These calculated values have been blurred a little, so none is exact.

For LiTaO<sub>3</sub>(11-20) (R3c) on a MgS(100) (Fm-3m) substrate, the ideal work of separation at the approximate r²SCAN+rVV10 level of theory is about 0.45 J m-2.
For the metastable trap depth E<sub>c</sub> − E<sub>t</sub> (2+/3+) of a defect pair of a S substitutional on C and a F interstitial in 4H-SiC (#186), approximate HSE06 yields about 1.87 eV.
The table lists the approximate r2SCAN ΔE<sub>v</sub> (AlAs relative to GaAs) for the junction between the AlAs layer and the underlying (001)-oriented GaAs as about -0.49 eV.
The pair binding energy for neutral pair from neutral constituents (> 0 is attractive) that approximate HSE06 assigns to a defect pair of an Au substitutional and a Ga substitutional in diamond cubic Si (#227) is 1.7 eV.
The approximate HSE06 data give the trap level E<sub>t</sub> − E<sub>v</sub> (-/0) for B on Mg's site in MgO (Fm-3m) as 6.65 eV.
Note that the approximate r2SCAN work of adhesion W<sub>ad</sub> for rigid separation for a-HfO<sub>2</sub> with a crystalline HfZrC<sub>2</sub> overlayer, with 2 O/nm² at the interface (remark: a learned potential made the glass) is 3.71 J m-2.
Note on a defect pair of a vacant O site and a H interstitial in alpha-quartz SiO<sub>2</sub> (#154): trap depth E<sub>c</sub> − E<sub>t</sub> (-/+) with approximate HSE06 is about 2.73 eV.
Density functional theory with approximate HSE06 puts the migration barrier along [0 0 1] for migration of the Br interstitial in α-quartz GeO<sub>2</sub> (#152, singly positive) at about 1.17 eV.
Q: What is the approximate HSE06+SOC ΔE<sub>v</sub> (first layer relative to the second layer) for a ZnSe/Zn<sub>x</sub>Mg<sub>1−x</sub>S (x = 0.1875) heterostructure, (001) orientation, at the in-plane lattice constant of GaAs? A: about 1.4 eV.
For P in place of N at the interface of Al0.25Ga0.75N on GaN(0001) (2.85×10¹⁴ per cm²), the band offset shift (Al<sub>0.25</sub>Ga<sub>0.75</sub>N − GaN) expected from approximate r2SCAN is about -0.19 eV.
For reference, the approximate r2SCAN GB segregation free energy for Bi in Pt at 600 K is about -1.0 eV.
The approximate r2SCAN value of the energy to transfer the dopant from the AlN interior to the interface for Fe replacing Al or Ga at the interface of AlN grown on GaN(0001) (sheet concentration of 2.85×10¹⁴ atoms/cm²) is 0.05 eV.
